## TaN(11-20) (P-62m) on cubic SrO(100)
ML-r2SCAN+rVV10 with HSE06 band edges results
remark: this method failed a lab check
φ_Bn: 4.0 eV